Estimated by a model fitted to DFT

| formula | space group | system | theory | remark | result |
|---|---|---|---|---|---|
| cubic AlAs | F-43m | Ru_{i} migration, zinc-blende, charge state 0 | ML-estimated HSE06 hybrid DFT | - | migration barrier 1.14 eV |
| monoclinic ZrO2 | P21/c | In on Zr's site next to interstitial F | ML-predicted HSE06 hybrid DFT | - | binding energy (positive if they attract) (between neutral defects) 1.46 eV |
| C | Fd-3m | Al on C's site next to interstitial N | surrogate HSE06 hybrid DFT | shallow levels aren't counted | transition level above valence band (+2/+1) 0.08 eV |
| α-SnO | P4/nmm | Ga on Sn's site next to Si on Sn's site | ML-estimated HSE06 hybrid DFT | shallow levels aren't counted | transition level above valence band (+1/0) 0.2 eV |
| zinc-blende GaSb | F-43m | C on Sb's site next to Nb on Ga's site | ML-HSE06 hybrid DFT | - | binding energy (positive if they attract) (Fermi level at the conduction band's bottom) 0.15 eV |
| α-quartz SiO2 | P3221 | interstitial K next to interstitial Li | ML-predicted HSE06 hybrid DFT | shallow levels aren't counted | transition level above valence band (+2/0) 5.03 eV |
| hexagonal Co | P63/mmc | N_{i} migration, hcp | estimated r2SCAN meta-GGA | - | migration barrier 1.07 eV |
| tetragonal ZrSiO4 | I41/amd | In_{i} migration, zircon-type, charge state +3 | ML-estimated HSE06 hybrid DFT | - | migration barrier 0.4 eV |